Machine-learning estimates, not calculations

Task: estimate the surrogate r2SCAN+rVV10 result for Pm-3m TiIr3(110) on I4/mmm KrF2(101) (remark: this method failed a lab check: work of separation).
Answer: ideal work of separation (W_sep) 4.6 J m-2

Task: estimate the surrogate r2SCAN+rVV10 result for the SrMg (111)/ErMg (111) interface.
Answer: ideal work of separation (W_sep) 1.7 J m-2

Task: estimate the surrogate r2SCAN+rVV10 result for the BaF2 (111)/cubic HfO2 (111) interface.
Answer: ideal work of separation (W_sep) 0.7 J m-2

Task: estimate the surrogate r2SCAN+rVV10 result for the WSi2 (110)/PbTi3O7 (001) interface (remark: this method failed a lab check: work of separation).
Answer: ideal work of separation (W_sep) 1.6 J m-2

Q: What does surrogate r2SCAN+rVV10 give for the PtSb (10-10)/RbLuO2 (0001) interface (remark: this method failed a lab check: work of separation)?
A: The ideal work of separation (W_sep) is 0.5 J m-2.

Task: estimate the surrogate r2SCAN+rVV10 result for the Sn (110)/Sb2Se3 (100) interface (remark: this method failed a lab check: work of separation).
Answer: ideal work of separation (W_sep) 0.4 J m-2

Task: estimate the surrogate r2SCAN+rVV10 result for Fm-3m Al(100) on Pm-3m YbIn(111).
Answer: ideal work of separation (W_sep) 2 J m-2

Task: estimate the surrogate r2SCAN+rVV10 result for the MoB2 (10-14)/AlB2 (0001) interface.
Answer: ideal work of separation (W_sep) 3.1 J m-2

Q: What does surrogate r2SCAN+rVV10 give for the Mg (10-10)/SnO (001) interface (remark: this method failed a lab check: work of separation)?
A: The ideal work of separation (W_sep) is 0.4 J m-2.

Q: What does surrogate r2SCAN+rVV10 give for P-6m2 TaN(10-10) on P-4m2 AlInP2(001) [zincblende (100)] (remark: this method failed a lab check: work of separation)?
A: The ideal work of separation (W_sep) is 0.7 J m-2.

Task: estimate the surrogate r2SCAN+rVV10 result for the BaCl2 (100)/RuGa2 (111) interface.
Answer: ideal work of separation (W_sep) 0.5 J m-2

Q: What does surrogate r2SCAN+rVV10 give for P6/mmm SrAg5(10-10) on I41/amd YSi2(103)?
A: The ideal work of separation (W_sep) is 1.5 J m-2.

Q: What does surrogate r2SCAN+rVV10 give for the Sr2ZnN2 (001)/MgIn2S4 (100) interface?
A: The ideal work of separation (W_sep) is 0.6 J m-2.

Task: estimate the surrogate r2SCAN+rVV10 result for the Ti3InN (100)/Zr5Si3 (10-10) interface.
Answer: ideal work of separation (W_sep) 3.5 J m-2

Q: What does surrogate r2SCAN+rVV10 give for the NbC (100)/TmIn3 (111) interface?
A: The ideal work of separation (W_sep) is 1.6 J m-2.

Task: estimate the surrogate r2SCAN+rVV10 result for the Sb (01-15)/TaB (001) interface.
Answer: ideal work of separation (W_sep) 2.2 J m-2